{"formula": "NbBr2 bilayer", "xc": "ML-r2SCAN+rVV10", "remark": "this method failed a lab check", "W_sep [J/m²]": 0.231}